# Estimates from a network trained on simulations for known or invented materials (not first-principles results)

compound & space group & theory & surface energy [J/m2] \\
\hline
AuGaNi$_3$ (100) & Cmcm, no. 63 & ML-r2SCAN meta-GGA & 1.57 \\